Estimates, from a fitted model

# ML-estimated elastic constant C44 [gigapascals]; ML-estimated Young modulus [GPa]
Mg0.06Fe0.94O is 54 145
Mo3Zr2C5 is 165 417
CoNiPt is 104 217
CrTeRh is 39.6 96
La0.68Gd0.32 (R-3m) is 16.7 42.4
P3Se0.75Te0.25 is 16.1 35.7
Pb3V2CaO9 is 29.4 69
Ir0.8W0.2 is 203 533
Ag3VTi6Nd6O25 is 55 163
Cu2OI2 is 11.7 30.5
AgYO2 (R-3m) is 10.7 92
Er0.9Eu0.1 is 27.2 54
Pt2Ni2TmC is 56 177
Ca2Be3Ge3O12 is 49.3 142
Ta5O4 is 126 321
Lu2Pd2Ru0.2Pb0.8 (P4/mbm) is 38.1 88
MnNaSO4 is 30.7 74
Eu2Ti2Te7 is 14.0 43.9
Ta0.2W0.8 is 137 365
VNbNi (Im-3m) is 73 191
Dy3LaCrV3O15 is 47.8 132
Ta0.77V0.23 is 62 166
Cd0.92In0.08 is 15.6 46.2
rubidium hexabromoplatinate(IV) is 8.4 17.8